Estimates for ideal, clean interfaces

bcc tantalum(100) on trigonal lanthanum oxide (0001) | estimated r2SCAN+rVV10 (remark: this method failed a lab check: work of separation) | ideal work of separation 2.12 J m-2
Fd-3m YPt2(100) on P63/mmc Dy(10-10) | estimated r2SCAN+rVV10 | ideal work of separation 3.39 J m-2
Pm-3m HfRu(100) on P63/mmc Ti2GaN(10-10) | estimated r2SCAN+rVV10 | ideal work of separation 2.92 J m-2
trigonal tantalum hemicarbide (0001) on hexagonal Hf5Ge3(0001) | estimated r2SCAN+rVV10 | ideal work of separation 4.39 J m-2
cubic cobalt monosilicide (110) on cubic indium arsenide (110) | estimated r2SCAN+rVV10 (remark: this method failed a lab check: work of separation) | ideal work of separation 1.47 J m-2
orthorhombic antimony trisulfide (100) on cubic copper tantalum sulfide (110) | estimated r2SCAN+rVV10 | ideal work of separation 0.46 J m-2
Fm-3m LaSe(100) on P-3m1 Co2AlSi2(01-11) | estimated r2SCAN+rVV10 | ideal work of separation 1.59 J m-2
tetragonal manganese(II) fluoride (101) on trigonal AgScSe2(10-12) | estimated r2SCAN+rVV10 | ideal work of separation 0.76 J m-2
calcium fluoride (111) covered by cerium(001) | estimated r2SCAN+rVV10 (remark: this method failed a lab check: a work of adhesion's change between two substrates) | ideal work of separation 0.69 J m-2
P4/nmm LaCuOS(001) on Fm-3m NaCl(100) | estimated r2SCAN+rVV10 | ideal work of separation 0.78 J m-2
monoclinic Ni3Sn4(20-1) on cubic hafnium nitride (100) | estimated r2SCAN+rVV10 | ideal work of separation 2.03 J m-2
Fm-3m Co(111) on Pnma Ni2Ge(101) | estimated r2SCAN+rVV10 | ideal work of separation 3.71 J m-2
rhombohedral B13C2(01-15) on hcp osmium(0001) | estimated r2SCAN+rVV10 | ideal work of separation 4.45 J m-2
Pm-3m BaSnO3(110) on P4mm BaTiO3(110) | estimated r2SCAN+rVV10 | ideal work of separation 3.24 J m-2
L12 VRh3(110) on monoclinic Cu2SiS3(010) | estimated r2SCAN+rVV10 (remark: this method failed a lab check: work of separation) | ideal work of separation 3.07 J m-2
Cmcm HfGe2(010) on F-43m ScAuSn(110) | estimated r2SCAN+rVV10 (remark: this method failed a lab check: work of separation) | ideal work of separation 2.26 J m-2
tetragonal BaNb4O6(100) on tetragonal silver indium sulfide (110) | estimated r2SCAN+rVV10 (remark: this method failed a lab check: work of separation) | ideal work of separation 1.73 J m-2
tetragonal Ti5Se4(100) on orthorhombic dicalcium stannide (100) | estimated r2SCAN+rVV10 (remark: this method failed a lab check: work of separation) | ideal work of separation 1.06 J m-2
Pnma LaLuO3(100) on R-3m RbHoO2(0001) | estimated r2SCAN+rVV10 | ideal work of separation 0.3 J m-2
Pnnm FeAs2(001) on Pnma CaZrO3(001) | estimated r2SCAN+rVV10 | ideal work of separation 1.31 J m-2
cubic tantalum nitride (100) on tetragonal CuAu(110) | estimated r2SCAN+rVV10 | ideal work of separation 2.31 J m-2
hcp thallium(10-10) on hexagonal molybdenum diselenide (0001) | estimated r2SCAN+rVV10 (remark: this method failed a lab check: work of separation) | ideal work of separation 0.5 J m-2
cubic cesium bromide (100) on L-Mg2NF(001) | estimated r2SCAN+rVV10 | ideal work of separation 0.32 J m-2
orthorhombic dinickel germanide (001) on cubic barium oxide (100) | estimated r2SCAN+rVV10 (remark: this method failed a lab check: work of separation) | ideal work of separation 1.57 J m-2
cubic lanthanum dihydride (111) on 4H silicon carbide (0001)A | estimated r2SCAN+rVV10 (remark: this method failed a lab check: work of separation) | ideal work of separation 2.5 J m-2
cubic iron(100) on cubic silicon(111) | estimated r2SCAN+rVV10 (remark: this method failed a lab check: work of separation) | ideal work of separation 4.1 J m-2
tetragonal Ti5Te4(110) on cubic niobium-germanium(100) | estimated r2SCAN+rVV10 | ideal work of separation 1.79 J m-2
R-3m PdCoO2(01-12) on P6/mmm VB2(10-11) | estimated r2SCAN+rVV10 | ideal work of separation 2.31 J m-2
I4/mmm Bi2O2Se(103) on P-4m2 AlInAs2(112) [zincblende (110)] | estimated r2SCAN+rVV10 | ideal work of separation 1.18 J m-2
Pm-3m Ti3InN(100) on I4/mmm SrGa4(103) | estimated r2SCAN+rVV10 | ideal work of separation 2.22 J m-2
Pm-3m HfRu(110) on Pm-3m ScPt(110) | estimated r2SCAN+rVV10 | ideal work of separation 4.19 J m-2
orthorhombic niobium monoboride (111) on hexagonal ruthenium(10-10) | estimated r2SCAN+rVV10 | ideal work of separation 5.48 J m-2